Neural-network predictions:

| formula | symmetry | theory | result |
|---|---|---|---|
| CaO₈SrTe₃ | No. 164 | ML-r²SCAN | ρ_calc 4.58 g/cm^3 |
| Sc2MoCo | Fm-3m | ML-r²SCAN | interband imaginary permittivity ε″ at 0.75 eV 53 |